These calculated values have been blurred a little, so none is exact

corundum alumina, interstitial N (N_i) diffusion, charge state -3 by approximate hybrid DFT (HSE06) -> migration barrier (in all three dimensions) 2.32 eV
HZO (Pc), Mg-Y pair (MgHf–YZr), compositionally ordered alloy by approximate hybrid DFT (HSE06) (remark: the host may rearrange around Mg_Hf–Y_Zr(0); the host may rearrange around Mg_Hf(0)) -> binding energy (positive if they attract) (between neutral defects) 0.83 eV
monoclinic HfO2 (P21/c), Mg on Hf's site next to Y on Hf's site by approximate hybrid DFT (HSE06) -> transition level below conduction band (0/-1) 5.02 eV
monoclinic zirconia, Ca-N pair (CaZr–NO) by approximate hybrid DFT (HSE06) -> binding energy (positive if they attract) (Ca_Zr(-2) + N_O(+4) → Ca_Zr–N_O(+2)) 2.44 eV
2H-aluminum nitride, C-Zn pair (CN–ZnAl) by approximate hybrid DFT (HSE06) (remark: C_N–Zn_Al(+4) can rearrange into a lower defect; C_N–Zn_Al(+4) may not be converged; C_N(+5) may not be converged) -> binding energy (positive if they attract) (Fermi level at the valence band's top) 3.65 eV
GaN (P63mc), Ge migration by the vacancy mechanism, wurtzite, on Ga's site, paired with a vacancy of Ga, charge -2 by approximate DFT (r2SCAN) -> migration barrier (within the (0 0 1) plane) 2.43 eV